Machine-learning estimates, not calculations

According to ML-estimated DFT-HSE06, a complex of Al on a lattice site and Pd on a lattice site (AlSi–PdSi) in diamond cubic silicon has a pair binding energy (Fermi level at the valence band maximum, positive = bound) of 1.25 eV. According to ML-DFT-HSE06, a complex of H at an interstitial site and Mn at an interstitial site (H$_{\mathrm{i}}$–Mn$_{\mathrm{i}}$) in HZO in Pc (ordered alloy phase) has a pair binding energy ((H$_{\mathrm{i}}$–Mn$_{\mathrm{i}}$)$^{+6}$ from H$_{\mathrm{i}}^{+1}$ + Mn$_{\mathrm{i}}^{+5}$, positive = bound) of -0.47 eV. At the ML-DFT-HSE06 level, a complex of a S substitutional on O and the O self-interstitial (S$_{\mathrm{O}}$–O$_{\mathrm{i}}$) in beta-gallium(III) oxide shows a pair binding energy ((S$_{\mathrm{O}}$–O$_{\mathrm{i}}$)$^{0}$ from S$_{\mathrm{O}}^{0}$ + O$_{\mathrm{i}}^{0}$, positive = bound) of 0.58 eV. According to estimated DFT-HSE06, a complex of a Zn substitutional on Si and K at an interstitial site (Zn$_{\mathrm{Si}}$–K$_{\mathrm{i}}$) in alpha-quartz silicon dioxide in P3$_2$21 has a pair binding energy ((Zn$_{\mathrm{Si}}$–K$_{\mathrm{i}}$)$^{0}$ from Zn$_{\mathrm{Si}}^{-1}$ + K$_{\mathrm{i}}^{+1}$, positive = bound) of 1.74 eV. At the ML-estimated DFT-HSE06 level, F on O's site next to Fe on Mg's site in MgO in Fm-3m shows a pair binding energy ((F$_{\mathrm{O}}$–Fe$_{\mathrm{Mg}}$)$^{+1}$ from F$_{\mathrm{O}}^{+1}$ + Fe$_{\mathrm{Mg}}^{0}$, positive = bound) of 0.16 eV. At the ML-predicted DFT-HSE06 level, Be on In's site next to La on In's site in bixbyite In2O3 in Ia-3 shows a pair binding energy ((Be$_{\mathrm{In}}$–La$_{\mathrm{In}}$)$^{+1}$ from Be$_{\mathrm{In}}^{+1}$ + La$_{\mathrm{In}}^{0}$, positive = bound) of 0.77 eV. At the ML-DFT-HSE06 level, a complex of a B substitutional on Ga and a Si substitutional on N (BGa–SiN) in hexagonal gallium(III) nitride shows a pair binding energy ((B$_{\mathrm{Ga}}$–Si$_{\mathrm{N}}$)$^{+3}$ from B$_{\mathrm{Ga}}^{0}$ + Si$_{\mathrm{N}}^{+3}$, positive = bound) of 2.49 eV. According to ML-predicted DFT-HSE06, Si on Sb's site next to interstitial N in zinc-blende GaSb in F-43m has a pair binding energy (Fermi level in the middle of the gap, positive = bound) of 0.48 eV. At the ML-DFT-HSE06 level, a complex of a Mg substitutional on Ti and Na at an interstitial site (Mg$_{\mathrm{Ti}}$–Na$_{\mathrm{i}}$) in anatase titania shows a pair binding energy ((Mg$_{\mathrm{Ti}}$–Na$_{\mathrm{i}}$)$^{-1}$ from Mg$_{\mathrm{Ti}}^{-2}$ + Na$_{\mathrm{i}}^{+1}$, positive = bound) of 0.36 eV. At the surrogate DFT-HSE06 level, Ca on Zn's site next to S on O's site in wurtzite ZnO in P63mc shows a pair binding energy (Fermi level in the middle of the gap, positive = bound) of -0.3 eV. At the ML-DFT-HSE06 level, a complex of a Pt substitutional on C and N at an interstitial site (Pt$_{\mathrm{C}}$–N$_{\mathrm{i}}$) in 4H-silicon carbide shows a pair binding energy (neutral pair from neutral constituents, positive = bound) of 1.7 eV. At the ML-DFT-HSE06 level, a complex of Cr at an interstitial site and H at an interstitial site (Cr$_{\mathrm{i}}$–H$_{\mathrm{i}}$) in rutile germania in P4$_2$/mnm shows a pair binding energy ((Cr$_{\mathrm{i}}$–H$_{\mathrm{i}}$)$^{+4}$ from Cr$_{\mathrm{i}}^{+3}$ + H$_{\mathrm{i}}^{+1}$, positive = bound) of -0.9 eV.